A fitted model's guesses for known or invented materials

When the (01-12) surface of La8Hf3NbCN11 (R-3m) is calculated with an ML model of the study of adsorption in HSE06+D4 (starting from r²SCAN's structures), the HSE06+D4 adsorption energy of oxygen is -1.74 eV.
When CoAl2Se4 (cobalt aluminum selenide) (P-3m1) is calculated with ML-r²SCAN+rVV10, the shear modulus G is 21.6 GPa.
We ran ML-HSE06 + SOC on the Cd0.875Zn0.125Se/Ga0.1875In0.8125P interface (substrate: InP(001)) (remark: this method failed a lab check) and found that its valence band lineup (Zn0.125Cd0.875Se measured from In0.8125Ga0.1875P) is -0.33 eV.
When amorphous Ti64Co19N17 is calculated with ML-r2SCAN (remark: a learned potential made the glass; the modulus is about 15% above a fully relaxed glass's), the Young's modulus E is 144 GPa.
We ran ML-r2SCAN on the (0001) NbAsS2 surface (P-3m1) and found that its surface energy γ is 0.05 J/m^2.
We ran ML-HSE06 on glassy Se-As-S (21 at.% As and 7 at.% S, balance Se) (remark: a learned potential made the glass) and found that its estimated E_g (without band tails) is 2.21 eV.
We ran ML-GW (G0W0@r²SCAN) on GdErTa2Se2N2O2 (P-1) (remark: 4f levels left out) and found that its estimated bandgap energy is 1.23 eV.
We ran ML-r²SCAN+rVV10 on BL MgIn2Se4 (remark: this method failed a lab check) and found that its work of adhesion (W_ad) is 0.256 J/m^2.
We ran ML-r²SCAN+rVV10 with HSE06 band edges on RuAl(110) on SiO2(110) (rutile structure) and found that its n-type barrier height is 3.63 eV.
When the (132) intermetallic Fe6Al5In surface (Cmmm) is calculated with ML-RPBE, the ΔE_ads(OH) at the RPBE level is -0.52 eV.
We ran ML-r2SCAN on Sr2KAsF10 (Cmcm) and found that its estimated bandgap energy is 4.39 eV.
We ran ML-HSE06 + SOC on the In0.5Ga0.5As0.9375Sb0.0625/In0.25Ga0.75As0.75Sb0.25 interface (substrate: InP(110)) (remark: this method failed a lab check) and found that its conduction band lineup (In0.25Ga0.75As0.75Sb0.25 measured from In0.5Ga0.5As0.9375Sb0.0625) is 0.14 eV.